Compound & Space group & Functional & T_Debye [K] \\
\hline
CdIn2SnO6 & R3 & ML-DFT-r2SCAN & 418 \\
Zr2CoPdCu2Cs2 & P-4m2 & ML-DFT-r2SCAN & 179 \\
Y2FeC3 & Immm & ML-DFT-r2SCAN & 554 \\
Ca4LuO(AlO3)3 & Pm & ML-DFT-r2SCAN & 603 \\
HgMgAs2O7 & P21/c & ML-DFT-r2SCAN & 365 \\
ZrAl4C4 & P-3m1 & ML-DFT-r2SCAN & 835 \\
Ta3Co7B2 & C2/m & ML-DFT-r2SCAN & 490 \\
PrRhSi2 & Cmcm & ML-DFT-r2SCAN & 347 \\
BiCrTe2 & R3m & ML-r2SCAN+rVV10 & 157 \\
SrRhGa2Al4 & P4/mmm & ML-DFT-r2SCAN & 411 \\
Sr2Y4GaGe3 & P-4m2 & ML-DFT-r2SCAN & 267 \\
Sr2Zr6Al4ZnIr8 & P4/m & ML-DFT-r2SCAN & 277 \\
Y2Ni2Rh4C & I4/mmm & ML-DFT-r2SCAN & 383 \\
NpCuAsO & P4/nmm & ML-DFT-r2SCAN & 317 \\
HfMoCo & C2/m & ML-DFT-r2SCAN & 316 \\
ordered Rb1.5Na0.5LaAl3 & Ama2 & ML-DFT-r2SCAN & 205 \\
Ta5AlGe2 & I4/mcm & ML-DFT-r2SCAN & 390 \\
La6InCo2 & P-62m & ML-DFT-r2SCAN & 149 \\
Y5RuSi2 & Pbam & ML-DFT-r2SCAN & 311 \\
Mn2GaCr3S8 & R-3m & ML-DFT-r2SCAN & 399 \\
Cs2HfO2(O2) & Cmcm & ML-DFT-r2SCAN & 204 \\
Mg4MnPt15 & P4/mmm & ML-DFT-r2SCAN & 300 \\
Ca6FeGe18O30 & P4/nmm & ML-r2SCAN+U & 423 \\
MnNi4Be3 & P4/mmm & ML-DFT-r2SCAN & 598 \\
KCl & Fm-3m & ML-DFT-r2SCAN & 247 \\
SCH2Cl3 & P21/c & ML-r2SCAN+rVV10 & 212 \\
Mn4InSn3Ge8Rh4 & I-4m2 & ML-DFT-r2SCAN & 313 \\
Zr3Ag20P6 & Fm-3m & ML-DFT-r2SCAN & 231 \\
LaRh2ZnO & P4/nmm & ML-DFT-r2SCAN & 291 \\
V12CoSi3 & Pmmm & ML-DFT-r2SCAN & 583 \\
La3GdCu2O8 & P4mm & ML-DFT-r2SCAN & 415 \\
LaNiPt4 & P6/mmm & ML-DFT-r2SCAN & 279 \\